This document contains no calculations or measurements, only machine-learned estimates of what each named method would give. Some random noise has been added.

The ML-estimated HSE06 value of the defect-pair binding energy (all species neutral, positive for attraction) for one vanadium atom in an interstitial position in the first coordination shell of an extra Fe atom between lattice sites in orthorhombic Si2N2O is about 2.9 eV.
Next is the Nb(110)/anti-rutile-type Ti2N(111) stack with an amount of Cl equivalent to 0.38 ML between the layers (remark: not checked against measurements), where ML-estimated r2SCAN puts the impurity-modified work of separation at 0.2 J/m².
For Sb on the O sublattice paired with Ga substituting for Si at nearest-neighbour distance in α-quartz SiO2, ML-estimated HSE06 gives the pairing energy (isolated neutral defects minus neutral pair, positive if bound) as about 1.8 eV.
In this work, the interface segregation energy (lowest-energy interface site minus semiconductor bulk site) for one Pt atom in an interstitial position at the Gd5Si3 (relaxed from COD 1533596)/Ge(111) interface (remark: an idealized interface) at the ML-estimated r2SCAN level is about -3.5 eV.
The ML-estimated r2SCAN+rVV10 functional places the work of separation for a layer of Pt(001) on a substrate of Re-ended ReB2(0001) (rhenium diboride structure) with 2/3 ML of F sandwiched between them (remark: this method has passed no lab check, and failed one on pairs that react) at 1.8 J/m2.
Modelling a defect pair in 4H-SiC with interstitial Ta next to substitutional P on the C site with ML-estimated HSE06, one finds that the complex binding energy (sum of the two neutral formation energies minus that of the neutral pair) is 0.89 eV.
With exchange and correlation described by ML-estimated r2SCAN, the impurity-modified work of separation for the interface between Bi(0001) and C49-type HfSi2(111) containing H at 12.3 atoms per nm² (remark: not checked against measurements) is 0.0 J/m2.
Result for Co substituting for Ge and a vacancy left by a missing Ge atom on neighbouring sites in rutile GeO2, ML-estimated HSE06 level, pair binding strength (energy by which the neutral pair lies below its separate neutral constituents): about 0.5 eV.
Checked the ML-estimated HSE06 binding energy (drop in energy from two distant neutral defects to one neutral pair) for a complex of one Cl atom in place of a host O atom and a single Nb interstitial at nearest-neighbour separation in Y2O3 and got -0.3 eV.
Turning to the Mn-on-Si substitution and the Cu interstitial side by side in 3C-SiC, the ML-estimated HSE06 defect-pair binding energy (all species neutral, positive for attraction) amounts to 2.19 eV.
ML-estimated r2SCAN+rVV10 puts the relaxed interfacial work of separation for the interface between Pd(111) and rock salt-type CaO(110) containing S at 9.3 atoms per nm² (remark: this method failed a lab check: a work of adhesion's change between two substrates) at 1.3 J/m².
The table lists the ML-estimated HSE06 binding energy (neutral pair relative to its separate neutral parts, positive if bound) for a pair of adjacent defects in silicon comprising interstitial Pd and the Nb interstitial as about 0.98 eV.
Using ML-estimated r2SCAN+rVV10, we find that the relaxed film-substrate work of separation for Ir(001) deposited over C at 0.93 monolayer coverage on Pd2Si(0001) (Fe2P structure) (remark: this method has passed no lab check, and failed one on pairs that react) is about 2.2 J/m².
When Bi(0001) on Ti-ended aluminium diboride-type TiB2(0001) with 7.9 Cl atoms per square nanometre trapped beneath the film (remark: this method has passed no lab check, and failed one on pairs that react) is treated with ML-estimated r2SCAN+rVV10, the interfacial work of separation (both surfaces relaxed, impurity retained by the one that binds it more strongly) is 0.4 J/m2.
The predicted interface segregation energy (referenced to the dopant inside the semiconductor, negative if the best interface site attracts it) for substitutional As placed at the amorphous Al2Si2O7-on-Ge(001) interface (remark: an idealized interface; a learned potential made the glass), using ML-estimated r2SCAN, is about -0.5 eV.
The entry for monolayer WSe2 with substitutional S on the Se site sitting right next to one Au atom adsorbed on the sheet records the ML-estimated HSE06 neutral-pair binding energy (positive when the pair is more stable than its separate neutral parts) as 0.5 eV.
Entry for a defect pair in monolayer WSe2 with H at a site normally held by Se next to P on the W sublattice: ML-estimated HSE06 complex binding energy (sum of the two neutral formation energies minus that of the neutral pair) = 2.04 eV.
